zinc tungstate (space group I41/amd), (101) face, from the bulk band edges by ML-HSE06 -> ionization energy 8.18 eV
BaPb2S5 (space group Pccn), (001) surface, from the bulk band edges by ML-HSE06 -> ionization energy 5.05 eV
Ge7RuF32 (space group I-43m), (211) face, from the bulk band edges by ML-HSE06 -> ionization energy 10.54 eV
Na2VO(P2O7) (space group P21/c), (001) face, from the bulk band edges by ML-r2SCAN+U -> ionization energy 6.37 eV
potassium strontium manganese bromide (KSrMnBr5) (space group C2/c), (10-1) face, from the bulk band edges by ML-HSE06 -> ionization energy 7.35 eV
Zn(YF4)2 (space group C2), (100) face, from the bulk band edges by ML-HSE06 -> ionization energy 10.60 eV
Be4Al2Cu10SiS14 (space group I-42m), (001) face, from the bulk band edges by ML-r2SCAN -> ionization energy 4.67 eV
PNF2 (space group Cmc21), (110) face, from the bulk band edges by ML-r2SCAN+rVV10 -> ionization energy 7.97 eV